Estimated by a model fitted to DFT

When SrMg (110) (Pm-3m) on top of NbP (001) (I41md) is calculated with ML-r2SCAN+rVV10, the work of separation is 2.38 J/m².
When TiRu (100) (Pm-3m) on top of Li (110) (Im-3m) is calculated with ML-r2SCAN+rVV10, the work of separation is 2.57 J/m².